Predictions of a model fitted to DFT for known or invented materials (not simulated directly).

When amorphous Ga17Si10Se73 is calculated with ML-r2SCAN with HSE06's shift (remark: a learned potential made the glass; this method failed a lab check), the estimated Tauc gap is 1.56 eV.
When amorphous As50Se35S15 is calculated with ML-r2SCAN with HSE06's shift (remark: a learned potential made the glass; this method failed a lab check), the estimated Tauc gap is 1.52 eV.
When Sb₆₀Bi₅Sn₃₀S₅ glass is calculated with ML-r2SCAN with HSE06's shift (remark: a learned potential made the glass; this method failed a lab check), the estimated Tauc gap is 0.27 eV.
We ran ML-r2SCAN with HSE06's shift on amorphous Si38B29Ca18Zn15 oxide (remark: a learned potential made the glass; this method failed a lab check) and found that its estimated Tauc gap is 5.63 eV.
When P₀.₅La₀.₅O₁.₇₁₄N₀.₁₉ glass is calculated with ML-r2SCAN with HSE06's shift (remark: a learned potential made the glass; this method failed a lab check), the estimated Tauc gap is 5.51 eV.
We ran ML-r2SCAN with HSE06's shift on 57.6TiO₂-33.7BaO-8.7Nb₂O₅ glass (mol%) (remark: a learned potential made the glass; this method failed a lab check) and found that its estimated Tauc gap is 4.43 eV.
We ran ML-r2SCAN with HSE06's shift on amorphous B89Hf11 oxynitride with 24% N (remark: a learned potential made the glass; this method failed a lab check) and found that its estimated Tauc gap is 5.12 eV.
We ran ML-r2SCAN with HSE06's shift on Si₀.₅Al₀.₄₁Zr₀.₀₉O₀.₄₅₉N₀.₈₉₁ glass (remark: a learned potential made the glass; this method failed a lab check) and found that its estimated Tauc gap is 3.80 eV.
We ran ML-r2SCAN with HSE06's shift on Sb₄₆Ag₄Se₅₀ glass (remark: a learned potential made the glass; this method failed a lab check) and found that its estimated Tauc gap is 0.91 eV.
When amorphous Al67Sc33 oxynitride with 16% N is calculated with ML-r2SCAN with HSE06's shift (remark: a learned potential made the glass; this method failed a lab check), the estimated Tauc gap is 4.76 eV.
We ran ML-r2SCAN with HSE06's shift on Ag₁₁Se₃₇Te₅₂ glass (remark: a learned potential made the glass; this method failed a lab check) and found that its estimated Tauc gap is 0.44 eV.
When amorphous Ni56Si27Hf17 oxide is calculated with ML-r2SCAN with HSE06's shift (remark: a learned potential made the glass; this method failed a lab check), the estimated Tauc gap is 4.79 eV.